* CuGaRhS₄ (1 0 0) surface (#91): ML-r2SCAN+rVV10 vacuum work function 5.71 eV
* CaTiF₅ (#14): ML-r2SCAN+U formation energy per atom -3.90 eV/atom